Values estimated by a neural network (not first-principles results)

With ML-PBEsol, we obtain for lithium nickel oxide (LiNi$_{3}$O$_{4}$) (P-1, no. 2) a phonon-limited resistivity at 300 K of 45.2 μΩ cm. With ML-r2SCAN, we obtain for Np3Al6In9Mo (P1) a phonon-limited resistivity at 300 K of 79 μΩ cm. Calculations on intermetallic Ac$_{5}$V$_{3}$Ag$_{8}$ (R-3m, no. 166) with ML-r2SCAN yield a phonon-limited resistivity at 300 K of 111 μΩ cm. Calculations on Pt2ZrSn (Fm-3m) with ML-r2SCAN yield a phonon-limited resistivity at 300 K of 77 μΩ cm. Calculations on intermetallic BaAg$_{2}$Au$_{9}$ (Cmm2, no. 35) with ML-PBEsol + SOC yield a phonon-limited resistivity at 300 K of 21.3 μΩ cm. Calculations on Co4Ni3Rh8 (R-3m) with ML-PBEsol yield a phonon-limited resistivity at 300 K of 8.3 μΩ cm. Calculations on SmNi₂Ru₂ (P4/nmm, tetragonal) with ML-r2SCAN yield a phonon-limited resistivity at 300 K of 52 μΩ cm. With ML-PBEsol, we obtain for barium neodymium nitride (Ba$_{2}$NdN$_{2}$) (Immm, no. 71) a phonon-limited resistivity at 300 K of 77 μΩ cm.